A fitted model's guesses for real and hypothetical materials (not simulated directly)

Task: estimate the ML-HSE06 hybrid DFT result for Cl substituting for O (Cl_O) in tetragonal magnesium orthotitanate (space group P4122) (remark: further charges may be stable).
Answer: transition level above valence band (+1/0) 4.11 eV

Task: estimate the ML-r²SCAN+rVV10 with HSE06 band edges result for TiN(100) on top of SiC2N4(110) (remark: this method failed a lab check).
Answer: electron barrier 2.53 eV

Task: estimate the ML-r²SCAN and r²SCAN+rVV10 result for triclinic V2Te3O11 (space group P-1).
Answer: electronic permittivity 5.19

Task: estimate the ML-r²SCAN with HSE06 band edges result for the interface between Mg3La and 4H-SiC(0001) (remark: this method failed a lab check).
Answer: electron barrier 1.09 eV

Q: What does ML-r²SCAN+rVV10 give for a dilute Al solute in orthorhombic phosphorus (space group Cmce)?
A: The heat of solution from its element is 0.40 eV.

Task: estimate the ML-HSE06+SOC result for the AlAs0.1875P0.8125/Al0.4375Ga0.5625As0.8125P0.1875 heterojunction on a (001) GaAs substrate (remark: this method failed a lab check).
Answer: electron barrier from the first layer into the second 0.57 eV

Task: estimate the ML-r2SCAN meta-GGA result for Al and Mo on each other's sites in orthorhombic AlMo4N5 (space group Cmcm) (charge: 0).
Answer: energy to exchange two nearby atoms 1.40 eV

Q: What does ML-r²SCAN+rVV10 give for TeO2(100) covered by KAlF4(001) (remark: this method failed a lab check)?
A: The work of separation is 0.29 J/m².

Q: What does ML-r²SCANh give for monoclinic NiW3O10 (space group P21/c)?
A: The electronic permittivity is 4.95.

Task: estimate the ML-r2SCAN meta-GGA result for AgYV2O7 (space group P21/c).
Answer: hole mass 11.4 m_e

Q: What does ML-r2SCAN meta-GGA give for amorphous Si38Se49Te13 (remark: a learned potential made the glass)?
A: The static dielectric constant is 6.91.

Q: What does ML-r²SCAN+rVV10 with HSE06 band edges give for Ga2AsP(100) [zincblende (110)] covered by Ag2SeO4(011)?
A: The valence offset (film less substrate) is -1.77 eV.

Q: What does ML-r2SCAN meta-GGA give for tetragonal TiN5Sn2 (space group P4/mmm)?
A: The plasma frequency is 3.51 eV.

Q: What does ML-r2SCAN meta-GGA give for the interface between Ta2C and GaAs(001)?
A: The interface energy is 1.24 J/m².

Q: What does ML-r²SCAN with HSE06 band edges give for Si vacancy in K2MgSiSe4 (space group I-4) (in the growth that favours it most) (remark: further charges may be stable)?
A: The formation energy with Fermi level in mid gap is 1.73 eV.

Q: What does ML-r²SCAN+rVV10 give for a Pt(111)/MoB2(10−14) stack (remark: this method failed a lab check)?
A: The work of separation is 4.01 J/m².